Properties predicted by machine learning for real and hypothetical materials.

Compound & Symmetry & Case & Method & Remark & Result \\
\hline
strontium monosilicide/AlGaSb2 (001) Schottky contact & - & - & ML-r2SCAN & - & specific interface energy γi -0.44 J m⁻² \\
amorphous Zr41Fe32Cu20Ta7 & - & - & ML-r2SCAN & a learned potential made the glass & density 8.00 g/cm^3 \\
C2 Ru1 Tm2 & Pnma, No. 62 & - & ML-r2SCAN & - & bulk modulus B0 137 GPa \\
amorphous Ti30Zr25Y24Si21 oxide & - & - & ML-r²SCAN+rVV10 & a learned potential made the glass & Young's modulus (Y) 112 GPa \\
Mg1 N2 Si1 & Pna21, No. 33 & Al(Mg) & ML-r²SCAN with HSE06 band edges & further charges may be stable & (+/0) level relative to the valence band maximum 5.07 eV \\
amorphous Zr63Bi37 oxide & - & - & ML-r²SCAN+rVV10 & a learned potential made the glass & Young's modulus (Y) 92 GPa \\
(10-10)-oriented Al1 Sb1 surface & P63mc, No. 186 & - & ML-r2SCAN & - & valence band maximum below the vacuum level 5.09 eV \\
ML tin disulfide/chromium (110) interface & - & - & ML-r²SCAN+rVV10 with HSE06 band edges & this method failed a lab check & barrier height ΦBn 0.99 eV \\